Surrogate-model predictions

TiGe$_{2}$(010) [Fddd] on a Cs(100) [Im-3m] substrate by ML-predicted r2SCAN+rVV10 => ideal work of separation 1.01 J m-2
Ir$_{2}$Si(001) [Pnma] on an AlInN$_{2}$(110) [Pmc2$_{1}$] [wurtzite (10-10)] substrate by ML-predicted r2SCAN+rVV10 (remark: this method failed a lab check: work of separation) => ideal work of separation 2.39 J m-2
P42/n Nb3Si(100) on P6/mmm FeSn(20-21) by ML-predicted r2SCAN+rVV10 => ideal work of separation 2.9 J m-2
C2/m Nb2Se(100) on P42/mnm SnO2(110) by ML-predicted r2SCAN+rVV10 (remark: this method failed a lab check: work of separation) => ideal work of separation 1.61 J m-2